Estimated by a model fitted to DFT

* cuprite (Cu2O), W on Cu's site next to a vacancy of O: estimated HSE06 binding energy of the complex formed via W_Cu(+1) + v_O(0) → W_Cu–v_O(+1) 0.07 eV
* B1 MgO, nearest-neighbour pair of a single Al atom replacing Mg and the Cl_i defect: ML-HSE06 binding energy (positive if they attract) (between neutral defects) 2.99 eV
* In0.5Ga0.5As, with In and Ga in alternate (001) planes (the real alloy is mostly random), single Sn atom replacing Ga as a nearest neighbour of interstitial Ni: surrogate HSE06 binding energy (positive if they attract) (Sn_Ga(+1) + Ni_i(0) → Sn_Ga–Ni_i(+1)) 0.06 eV
* 4H-SiC, Te_Si substitutional defect and the As_C substitutional defect side by side: ML-predicted HSE06 pair binding energy (As_C(+1) + Te_Si(+1) → As_C–Te_Si(+2)) -0.5 eV